YPSi in P-62m; ML-r²SCAN; predicted band gap E_g 0.00 eV